{"formula": "CeTi₂GeO₈", "sg": "P1", "xc": "ML-r2SCAN", "largest shear thickness coupling k2 [%]": 10.2}
{"formula": "Ba₂SiS₄", "sg": "Ama2", "xc": "ML-r²SCAN+rVV10 and r²SCAN", "largest shear thickness coupling k2 [%]": 10.9}
{"formula": "RuSeS", "sg": "P2₁3", "xc": "ML-r2SCAN", "largest shear thickness coupling k2 [%]": 0.0}
{"formula": "Sr₂Mg₂SbAsO", "sg": "I4mm", "xc": "ML-r²SCAN+rVV10 and r²SCAN", "largest shear thickness coupling k2 [%]": 0.8}
{"formula": "Pr3Si2O7Cl3", "sg": "P21", "xc": "ML-r2SCAN", "largest shear thickness coupling k2 [%]": 2.3}
{"formula": "CaTb2Lu4TiO14", "sg": "R3", "xc": "ML-r2SCAN", "largest shear thickness coupling k2 [%]": 2.4}
{"formula": "InSnSiN₃", "sg": "Pna2₁", "xc": "ML-r2SCAN", "largest shear thickness coupling k2 [%]": 4.4}
{"formula": "MgZrSiO₅", "sg": "Cc", "xc": "ML-r2SCAN", "largest shear thickness coupling k2 [%]": 9.4}
{"formula": "Li₈PdO₆", "sg": "P6₃cm", "xc": "ML-r2SCAN", "largest shear thickness coupling k2 [%]": 0.2}
{"formula": "MgInAlSe4", "sg": "I-4", "xc": "ML-r²SCAN+rVV10 and r²SCAN", "largest shear thickness coupling k2 [%]": 2.4}
{"formula": "LuNiSb", "sg": "F-43m", "xc": "ML-r2SCAN", "largest shear thickness coupling k2 [%]": 0.9}
{"formula": "Nd3CuSnS7", "sg": "P63", "xc": "ML-r2SCAN", "largest shear thickness coupling k2 [%]": 23.1}
{"formula": "MgSnAg2", "sg": "I-42d", "xc": "ML-r2SCAN", "largest shear thickness coupling k2 [%]": 1.1}
{"formula": "Li₂MgSnSe₂S₂", "sg": "P2₁2₁2", "xc": "ML-r2SCAN", "largest shear thickness coupling k2 [%]": 2.0}
{"formula": "MgZnTe₂", "sg": "P-4m2", "xc": "ML-r²SCAN+rVV10 and PBEsol+U", "largest shear thickness coupling k2 [%]": 0.2}
{"formula": "CaGaON", "sg": "Pca21", "xc": "ML-r2SCAN", "largest shear thickness coupling k2 [%]": 12.1}
{"formula": "Cd₂Si₂Sb₃P", "sg": "C2", "xc": "ML-r2SCAN", "largest shear thickness coupling k2 [%]": 0.2}
{"formula": "Al₂AsP", "sg": "I-42d", "xc": "ML-r²SCAN+rVV10 and r²SCAN", "largest shear thickness coupling k2 [%]": 0.0}
{"formula": "Ag₂MnPbS₄", "sg": "I-4", "xc": "ML-r²SCAN and HSE06", "largest shear thickness coupling k2 [%]": 8.9}
{"formula": "Ca₃Be₂Si₂As₃P₇", "sg": "C2", "xc": "ML-r2SCAN", "largest shear thickness coupling k2 [%]": 1.8}
{"formula": "CsRbSiTe₃", "sg": "P2", "xc": "ML-r²SCAN+rVV10 and HSE06", "largest shear thickness coupling k2 [%]": 2.1}
{"formula": "MgPtTi(NbO₄)₃", "sg": "Cc", "xc": "ML-PBEsol+U", "largest shear thickness coupling k2 [%]": 2.3}
{"formula": "MgZnSe₂", "sg": "Pmn2₁", "xc": "ML-r2SCAN", "largest shear thickness coupling k2 [%]": 1.6}
{"formula": "Li₂Al₂SiS₆", "sg": "Cc", "xc": "ML-r2SCAN", "largest shear thickness coupling k2 [%]": 2.1}